About these data: all values are estimated by a machine-learned model of the named method and are neither calculated nor measured. Some random noise has been added.

[ML-estimated HSE06] The binding energy (energy released when two neutral defects form a neutral pair) for Cd occupying one Si site immediately neighbouring a vacant Si site in β-Si3N4 is about 3.86 eV.
In ML-estimated HSE06, the binding energy (cost of moving the two defects far apart, all species neutral) associated with a vacancy left by a missing C atom directly beside the Hf_Si substitutional defect in 3C-SiC is about 1.7 eV.
Within the ML-estimated HSE06 approximation, the pair binding energy (energy of the isolated neutral defects minus that of the neutral pair) for interstitial C with Bi occupying one As site as its nearest neighbour in BAs (F-43m) takes the value 0.2 eV.
As for an extra F atom between lattice sites located at the SiGe(110)/Hf5Ge3 boundary (remark: an idealized interface), the best-site segregation energy (interface minus semiconductor interior) with ML-estimated r2SCAN comes out at -1.8 eV.
The short answer is that the ML-estimated HSE06 defect-defect binding energy for a defect pair in Y2O3 with Sn at a site normally held by Y next to an interstitial Ag atom (remark: all defects neutral) is 0.31 eV.
Next is substitutional Te at the plane of contact between WSi2 (MoSi2 type) and Ge(110) (remark: an idealized interface), where ML-estimated r2SCAN puts the segregation energy per dopant atom at -2.08 eV.
